Properties predicted by machine learning

When the I41md NbP (001)/I4/mmm Sr4P2O (001) interface, lattice match 4 is calculated with ML-r2SCAN+rVV10 with HSE06 band edges (remark: this method failed a lab check), the electron barrier height is 0.05 eV.
We ran ML-r2SCAN+rVV10 with HSE06 band edges on Fm-3m Ir2P(100) on P3121 GeO2(10-11) (remark: this method failed a lab check) and found that its electron barrier height is 1.15 eV.